Machine-learning estimates, not calculations

## ferroelectric orthorhombic HfO2, Be_Hf-Ti_Hf complex
ML-predicted HSE06 results
remark: shallow levels aren't counted
location of ε(+2/+1) above the valence band edge: 0.46 eV

## α-quartz SiO2, Fe interstitial in the first coordination shell of the Sb_Si substitutional defect
estimated HSE06 results
remark: shallow levels aren't counted
ε(0/-1) − E_V: 5.55 eV